Estimates for ideal, clean interfaces

| crystal | theory | remark | work of separation [J/m²] |
|---|---|---|---|
| cubic HoN (100) on a tetragonal BaS₃ (001) substrate | ML-predicted r2SCAN+rVV10 | - | 0.79 |
| tetragonal Pa (110) on a tetragonal La₂BiO₂ (103) substrate | ML-predicted r2SCAN+rVV10 | - | 2.12 |
| Ni(001) on LiCl(001) (rock salt structure) | ML-predicted r2SCAN+rVV10 | this method failed a lab check: a work of adhesion's change between two substrates | 0.61 |
| hexagonal MoC (101̄1) on an orthorhombic Ag₃Sn (100) substrate | ML-predicted r2SCAN+rVV10 | - | 2.42 |